Calculated results with some random noise added

approximate HSE predicts that the H_i-V_O associate in m-HfO2 (remark: the atom fills the vacancy) has a binding energy of the complex (positive if bound) for E_F = E_v + E_g/2 of 0.69 eV.